Machine-learning estimates, not calculations

the Ti2GaN (0001) (P6_3/mmc)/Ca4P2O (101) (I4/mmm) interface was studied in ML-estimated r2SCAN+rVV10 (remark: this method failed a lab check: work of separation), where its work of separation equals 1.9 J/m². the YF3 (010) (Pnma)/LiI (100) (Fm-3m) interface was studied in ML-estimated r2SCAN+rVV10, where its work of separation equals 0.4 J/m². the PtIn2 (110) (Fm-3m)/ScNiBi (110) (F-43m) interface was studied in ML-estimated r2SCAN+rVV10 (remark: this method failed a lab check: work of separation), where its work of separation equals 2.4 J/m². Ag(111) on TiC(001) (rock salt structure) was studied in ML-estimated r2SCAN+rVV10 (remark: this method has passed no lab check, and failed one on pairs that react), where its work of separation equals 1.6 J/m². the W2B (101)–Ce (001) interface was studied in ML-estimated r2SCAN+rVV10 (remark: this method has passed no lab check, and failed one on pairs that react), where its work of separation equals 3.9 J/m². the NiAs (10-11) (P6_3/mmc)/NbIr (100) (P4/mmm) interface was studied in ML-estimated r2SCAN+rVV10, where its work of separation equals 3.7 J/m². Within ML-estimated r2SCAN+rVV10, P6/mmm YGa2(11-20) on P-3m1 Pr2O2Se(0001) (remark: this method failed a lab check: work of separation) is found to have a work of separation of 1.5 J/m². Within ML-estimated r2SCAN+rVV10, the BaCu2S2 (001) (Pnma)/SrMg2Bi2 (0001) (P-3m1) interface is found to have a work of separation of 1.2 J/m². Within ML-estimated r2SCAN+rVV10, the Mo (100) (Im-3m)/V3B4 (110) (Immm) interface is found to have a work of separation of 5.4 J/m². the TaO2 (101) (P4_2/mnm)/Nb3B4 (001) (Immm) interface was studied in ML-estimated r2SCAN+rVV10, where its work of separation equals 3 J/m². Within ML-estimated r2SCAN+rVV10, the NiSi2 (110)–Sn (100) interface (remark: this method has passed no lab check, and failed one on pairs that react) is found to have a work of separation of 1.3 J/m². Within ML-estimated r2SCAN+rVV10, the NaYS2 (10-14) (R-3m)/CsPbF3 (110) (Pm-3m) interface is found to have a work of separation of 0.8 J/m². Within ML-estimated r2SCAN+rVV10, the Mg (10-10) (P6_3/mmc)/V2C (010) (Pbcn) interface is found to have a work of separation of 2.7 J/m². Within ML-estimated r2SCAN+rVV10, the CaTi2O4 (010) (Cmcm)/W5Si3 (100) (I4/mcm) interface is found to have a work of separation of 2 J/m². Within ML-estimated r2SCAN+rVV10, the Ni3S2 (21-31) (R32)/LaCuOS (101) (P4/nmm) interface (remark: this method failed a lab check: work of separation) is found to have a work of separation of 1.1 J/m². Within ML-estimated r2SCAN+rVV10, Pm-3m Pd3Sn(111) on R-3m RbNdSe2(10-14) (remark: this method failed a lab check: work of separation) is found to have a work of separation of 0.9 J/m².